Properties predicted by machine learning for possibly hypothetical materials

glassy AsSbSe (atomic ratio As:Sb:Se = 47:23:30) by ML-r²SCAN+rVV10 (remark: a learned potential made the glass) → mass per unit volume 5.09 g/cm³
Ta2C(01-11) [P-3m1] contact to B(01-12) [R-3m] by ML-r²SCAN+rVV10 with HSE06 band edges (remark: this method failed a lab check) → Schottky barrier height for electrons 1.19 eV
Sm3Sb2As2Ir2Rh2 (space group Immm) by ML-DFT (r2SCAN) (remark: 4f levels left out) → estimated electronic band gap 0.00 eV
Ti2MnO6 (space group P42/mnm), (110) slab by ML-DFT (r2SCAN) → IP 7.43 eV
CuPaRu (space group Pnma), (210) surface by ML-DFT (r2SCAN) → work function φ 3.67 eV
melilite-type ZnBa2Ge2OS6, (201) slab, from the bulk band edges by ML-hybrid DFT (HSE06) → IP 6.79 eV
K in Au at 600 K by ML-DFT (r2SCAN) → grain boundary segregation free energy -0.96 eV
Ru2SmGe2 (space group I4/mmm), (103) slab by ML-DFT (r2SCAN) → work function φ 4.26 eV
Ru5Si3(110) [Pbam] contact to Al2O3(0001) [R-3c], fit 2 by ML-r²SCAN+rVV10 with HSE06 band edges (remark: this method failed a lab check) → Schottky barrier height for electrons 4.71 eV
glassy Al–Si–O (23.5 at.% Al, 13.8 at.% Si and 62.8 at.% O) by ML-DFT (r2SCAN) (remark: a learned potential made the glass) → formation energy -3.03 eV/atom
Im-3m Fe(111) on I-42m Zr3GeO8(103), fit 2 by ML-r²SCAN+rVV10 with HSE06 band edges (remark: this method failed a lab check) → Schottky barrier height for electrons 1.84 eV
CuRh2Y (space group P4/mmm) by ML-DFT (r2SCAN) → ΔEf -0.42 eV/atom